Estimates for ideal, clean interfaces

formula & functional & remark & work of separation per unit area [J/m²] \\
\hline
cubic PbS(111) with a cubic InAs(111)A overlayer & ML-estimated r²SCAN+rVV10 & - & 0.56 \\
Pm-3m PrHg(100) on P-3m1 Sm2O2Se(01-11) & ML-estimated r²SCAN+rVV10 & this method failed a lab check: work of separation & 2.01 \\
cubic AuZn(110) with a tetragonal CrO2(110) overlayer & ML-estimated r²SCAN+rVV10 & - & 1.53 \\
MAX-phase V2GaC(0001) with a MAX-phase Ti2AlN(0001) overlayer & ML-estimated r²SCAN+rVV10 & - & 5.86 \\